{"formula": "Y3Ni6Ge5", "sg": "Immm", "xc": "ML-r²SCAN", "resistivity ρ at 300 K [μΩ cm]": 53}
{"formula": "Sr₂Ti₉C₆", "sg": "P6/mmm, No. 191", "xc": "ML-r²SCAN", "resistivity ρ at 300 K [μΩ cm]": 43.9}
{"formula": "YGaAl", "sg": "Pnma, No. 62", "xc": "ML-r²SCAN", "resistivity ρ at 300 K [μΩ cm]": 33.2}
{"formula": "Sc₁₀NbTl₂Te₁₀", "sg": "P2₁2₁2₁, No. 19", "xc": "ML-PBEsol", "resistivity ρ at 300 K [μΩ cm]": 124}
{"formula": "Pd₃S₈", "sg": "R-3, No. 148", "xc": "ML-r²SCAN", "resistivity ρ at 300 K [μΩ cm]": 43.2}
{"formula": "ScWN", "sg": "P4/nmm, No. 129", "xc": "ML-PBEsol", "resistivity ρ at 300 K [μΩ cm]": 16.7}
{"formula": "Y₂PtZn", "sg": "Fm-3m, No. 225", "xc": "ML-r²SCAN", "resistivity ρ at 300 K [μΩ cm]": 27.1}
{"formula": "dimanganese boride", "sg": "Fddd, No. 70", "xc": "ML-PBEsol", "resistivity ρ at 300 K [μΩ cm]": 78}